A fitted model's guesses for possibly hypothetical materials (not simulated directly)

With ML-r2SCAN, we obtain for the (11-1) surface of Mg3TaCo3P6Ru3W in P1 a surface energy per unit area of 1.65 J/m^2. Calculations on GaPdRuRh(130) surface in No. 65 with ML-r²SCAN+rVV10 yield a surface energy per unit area of 2.17 J/m^2.